Estimated by a model fitted to DFT

Calculations on a Na2PtO2 (010) (Immm)/Ba2ZnN2 (001) (I4/mmm) junction with surrogate r2SCAN+rVV10 yield a work of separation of 0.69 J/m².
Calculations on I-4 Ni3P(110) on P6/mmm NbAu2(11-20) with surrogate r2SCAN+rVV10 yield a work of separation of 3.17 J/m².
With surrogate r2SCAN+rVV10, we obtain for a NbP (101) (I4_1md)/TaRu (101) (P4/mmm) junction a work of separation of 4.02 J/m².
With surrogate r2SCAN+rVV10, we obtain for a Hf2Si (001) (I4/mcm)/Mn2Au (103) (I4/mmm) junction a work of separation of 3.31 J/m².
Calculations on a ScSe (100) (Fm-3m)/Pb2ZrTiO6 (110) (I4mm) [perovskite (100)] junction with surrogate r2SCAN+rVV10 (remark: this method failed a lab check: work of separation) yield a work of separation of 0.9 J/m².
Calculations on Fd-3m ZrMo2(110) on Pm-3m ScRh3(100) with surrogate r2SCAN+rVV10 yield a work of separation of 5.46 J/m².
Calculations on Pm-3n Mo3Si(110) on Pnma Sr3SiO(100) with surrogate r2SCAN+rVV10 (remark: this method failed a lab check: work of separation) yield a work of separation of 2.37 J/m².
With surrogate r2SCAN+rVV10, we obtain for I41/amd Sn(100) on P-4m2 AlInP2(112) [zincblende (110)] (remark: this method failed a lab check: work of separation) a work of separation of 0.81 J/m².
Calculations on a MoSi2 (101) (I4/mmm)/Lu (10-10) (P6_3/mmc) junction with surrogate r2SCAN+rVV10 yield a work of separation of 3.53 J/m².
Calculations on a Rh2P (100) (Fm-3m)/MgAg (100) (Pm-3m) junction with surrogate r2SCAN+rVV10 yield a work of separation of 3.51 J/m².
With surrogate r2SCAN+rVV10, we obtain for Fm-3m Co2FeGa(100) on Ibam SiS2(010) (remark: this method failed a lab check: work of separation) a work of separation of 1.53 J/m².
With surrogate r2SCAN+rVV10, we obtain for a CuAu3 (110) (Pm-3m)/Ti5Se4 (100) (I4/m) junction a work of separation of 1.57 J/m².
Calculations on a LuN (100) (Fm-3m)/Rb2PtCl6 (100) (Fm-3m) junction with surrogate r2SCAN+rVV10 yield a work of separation of 0.27 J/m².
With surrogate r2SCAN+rVV10, we obtain for a Sr3Sn2O7 (100) (Cmcm)/Pb2ZrTiO6 (110) (I4mm) [perovskite (100)] junction a work of separation of 2.83 J/m².
Calculations on a Ru (10-10) (P6_3/mmc)/MgWO4 (110) (P2/c) junction with surrogate r2SCAN+rVV10 (remark: this method failed a lab check: work of separation) yield a work of separation of 1.46 J/m².
Calculations on I4/mmm MoSi2(110) on Pnma MgB4(001) with surrogate r2SCAN+rVV10 (remark: this method failed a lab check: work of separation) yield a work of separation of 2.92 J/m².
Calculations on Nb(110) on BaWO4(001) (scheelite structure) with surrogate r2SCAN+rVV10 (remark: this method failed a lab check: a work of adhesion's change between two substrates) yield a work of separation of 1.47 J/m².
Calculations on a Pt (111) (Fm-3m)/MnF2 (110) (P4_2/mnm) junction with surrogate r2SCAN+rVV10 (remark: this method failed a lab check: work of separation) yield a work of separation of 0.69 J/m².
With surrogate r2SCAN+rVV10, we obtain for a TaP (001) (I4_1md)/Ta3Al2C (100) (P4_132) junction a work of separation of 4.66 J/m².
Calculations on a V8N (110) (P4_2/mnm)/LaRh (001) (Cmcm) junction with surrogate r2SCAN+rVV10 yield a work of separation of 3.2 J/m².
With surrogate r2SCAN+rVV10, we obtain for a MnAl (001) (P4/mmm)/GaP (100) (F-43m) junction (remark: this method failed a lab check: work of separation) a work of separation of 2.7 J/m².
With surrogate r2SCAN+rVV10, we obtain for a GeSb2Te4 (0001) (R-3m)/HfS3 (001) (P2_1/m) junction a work of separation of 0.29 J/m².
Calculations on the Zr-terminated SrZrO3 (010)/Cd (0001) interface with surrogate r2SCAN+rVV10 (remark: this method failed a lab check: a work of adhesion's change between two substrates) yield a work of separation of 0.7 J/m².
With surrogate r2SCAN+rVV10, we obtain for a TmTl (110) (Pm-3m)/SiO2 (10-10) (P3_221) junction (remark: this method failed a lab check: work of separation) a work of separation of 2.98 J/m².
With surrogate r2SCAN+rVV10, we obtain for Fm-3m Ca(100) on Pm-3m HfRu(111) a work of separation of 2.72 J/m².
With surrogate r2SCAN+rVV10, we obtain for P63/mmc Zn(0001) on P42/mnm FeGa3(111) (remark: this method failed a lab check: work of separation) a work of separation of 1.65 J/m².
With surrogate r2SCAN+rVV10, we obtain for the MoSi-terminated Mo3Si (001)/Zr (0001) interface (remark: this method has passed no lab check, and failed one on pairs that react) a work of separation of 4.01 J/m².
With surrogate r2SCAN+rVV10, we obtain for a TaNi2 (112) (I4/mmm)/Cu2CdSnTe4 (001) (I-42m) junction (remark: this method failed a lab check: work of separation) a work of separation of 2.47 J/m².
Calculations on Pm-3n Mo3Si(100) on I4/mcm Mo5Ge3(100) with surrogate r2SCAN+rVV10 yield a work of separation of 3.5 J/m².
With surrogate r2SCAN+rVV10, we obtain for the ReB2 (10−10)/Sr (111) interface (remark: this method has passed no lab check, and failed one on pairs that react) a work of separation of 2.54 J/m².
Calculations on an YRh2 (110) (Fd-3m)/VH2 (110) (Fm-3m) junction with surrogate r2SCAN+rVV10 yield a work of separation of 3.49 J/m².
With surrogate r2SCAN+rVV10, we obtain for a VB2 (10-11) (P6/mmm)/Ru2B3 (10-12) (P6_3/mmc) junction a work of separation of 3.6 J/m².